Predictions of a model fitted to DFT for known or invented materials (not first-principles results).

compound  space group  method  resistivity ρ at 300 K [μΩ-cm]
Y2Ga17  R-3m  ML-r²SCAN  31
Na2TaMoO6  R32, No. 155  ML-r²SCAN  30
ZrSr2  I4/mmm, No. 139  ML-r²SCAN  51
MgCoGa  Pmmm, No. 47  ML-GGA-PBEsol  32
Tb3Ta2Si2Ni3Ge2P6  Pmmm, No. 47  ML-r²SCAN  35
CoFeP  P-62m, No. 189  ML-r²SCAN  74
La3Mn11Al6Rh  C2/m  ML-GGA-PBEsol  201
SrC6O  P6_3/mmc, No. 194  ML-r²SCAN  9
Tb2Pd3Si5  Ibam  ML-r²SCAN  32
Ti11P5N  Cm, No. 8  ML-r²SCAN  107
BaScNbGe3  Cc  ML-r²SCAN  109
Nb3In3Ni9AuN2  Fm-3m  ML-GGA-PBEsol  74
NiIrCuGa  Pmmm, No. 47  ML-r²SCAN  11
Y2Pt6B  Fm-3m, No. 225  ML-r²SCAN  30
BaAu3Sb  C222, No. 21  ML-r²SCAN  63
Mn5Hg  C2/m, No. 12  ML-r²SCAN  38